Estimated by a model fitted to DFT

Calculations on F on O's site next to Se on O's site in HfO2 [Pca21] with ML-HSE06 (remark: shallow levels aren't counted) yield a transition level above valence band (+3/+1) of 1.6 eV.